Surrogate-model predictions

Calculations on Mo3Te4(01-12)/lithium sulfide (111) with estimated r²SCAN+rVV10 (remark: this method failed a lab check: work of separation) yield a work of separation W_sep of 0.26 J m⁻².

With estimated r²SCAN+rVV10, we obtain for Nb5Ge3(110)/Pd16S7(110) a work of separation W_sep of 3.97 J m⁻².

Calculations on barium hexafluorosilicate (11-20)/CaMg2Bi2(0001) with estimated r²SCAN+rVV10 yield a work of separation W_sep of 0.51 J m⁻².

Calculations on P63/mcm Ti5Si3(0001) on R-3m Sb2Te3(0001) with estimated r²SCAN+rVV10 (remark: this method failed a lab check: work of separation) yield a work of separation W_sep of 2.15 J m⁻².

Calculations on tantalum ditelluride (20-1)/dinickel boride (211) with estimated r²SCAN+rVV10 yield a work of separation W_sep of 1.22 J m⁻².

With estimated r²SCAN+rVV10, we obtain for TbHg(100)/strontium(10-11) a work of separation W_sep of 1.43 J m⁻².

With estimated r²SCAN+rVV10, we obtain for ruthenium(10-11)/titanium(III) oxide (0001) a work of separation W_sep of 2.78 J m⁻².

Calculations on P-3m1 Ni2In3(10-10) on Pnma GeSe(100) with estimated r²SCAN+rVV10 (remark: this method failed a lab check: work of separation) yield a work of separation W_sep of 1.03 J m⁻².

With estimated r²SCAN+rVV10, we obtain for R-3m Y2C(10-14) on Pnma K2SO4(001) (remark: this method failed a lab check: work of separation) a work of separation W_sep of 0.6 J m⁻².

With estimated r²SCAN+rVV10, we obtain for Ce(001) on B-ended Ta2B(001) (CuAl2 structure) (remark: this method has passed no lab check, and failed one on pairs that react) a work of separation W_sep of 3.48 J m⁻².

With estimated r²SCAN+rVV10, we obtain for sodium phosphide (0001)/c-BN(111)B a work of separation W_sep of 2.35 J m⁻².

Calculations on tungsten(110)/molybdenum monocarbide (10−11) (tungsten carbide structure) with estimated r²SCAN+rVV10 (remark: this method has passed no lab check, and failed one on pairs that react) yield a work of separation W_sep of 4.77 J m⁻².

Calculations on R3m NiS(11-20) on Pmmn Cu3Sn(001) with estimated r²SCAN+rVV10 yield a work of separation W_sep of 1.38 J m⁻².

Calculations on CaCd2As2(0001)/thorium dioxide (111) with estimated r²SCAN+rVV10 yield a work of separation W_sep of 0.53 J m⁻².

With estimated r²SCAN+rVV10, we obtain for Fd-3m LuIr2(110) on Pm-3m CoGa(110) a work of separation W_sep of 3.69 J m⁻².

Calculations on tungsten(110)/calcium molybdate (001) (scheelite structure) with estimated r²SCAN+rVV10 (remark: this method failed a lab check: a work of adhesion's change between two substrates) yield a work of separation W_sep of 1.63 J m⁻².

Calculations on Fm-3m Au(110) on P-62m Pd2Si(10-10) with estimated r²SCAN+rVV10 yield a work of separation W_sep of 2.64 J m⁻².

With estimated r²SCAN+rVV10, we obtain for TmAu(110)/iron rhodium (110) a work of separation W_sep of 3.11 J m⁻².

Calculations on Cu15Si4(110)/lanthanum bismuthide (100) with estimated r²SCAN+rVV10 yield a work of separation W_sep of 1.8 J m⁻².

Calculations on YPt3(100)/magnesium germanium arsenide (001) with estimated r²SCAN+rVV10 (remark: this method failed a lab check: work of separation) yield a work of separation W_sep of 3.25 J m⁻².

With estimated r²SCAN+rVV10, we obtain for P63/mmc Ru(0001) on P6/mmm La10Si8O3(10-10) a work of separation W_sep of 3.42 J m⁻².

With estimated r²SCAN+rVV10, we obtain for YZn(111)/Cr3C(010) a work of separation W_sep of 3.93 J m⁻².

With estimated r²SCAN+rVV10, we obtain for Fm-3m Co2FeSi(110) on I-42d CuGaSe2(110) (remark: this method failed a lab check: work of separation) a work of separation W_sep of 1.96 J m⁻².

Calculations on Pnma YScO3(100) on P63mc GaN(10-10) with estimated r²SCAN+rVV10 yield a work of separation W_sep of 2.09 J m⁻².